Estimates for ideal, clean interfaces

Pm-3m Ti3AlN(110) on P-3m1 Ag2F(01-11); ML-r2SCAN+rVV10; ideal work of separation: 3.68 J/m²
Li(110) on HfSi(210) (FeB structure); ML-r2SCAN+rVV10 (remark: this method has passed no lab check, and failed one on pairs that react); ideal work of separation: 1.76 J/m²
Ni3S2 (10-11) grown on KLaTe2 (11-20); ML-r2SCAN+rVV10 (remark: this method failed a lab check: work of separation); ideal work of separation: 0.75 J/m²
Ti2GaN (0001) grown on HfRu (111); ML-r2SCAN+rVV10; ideal work of separation: 4.87 J/m²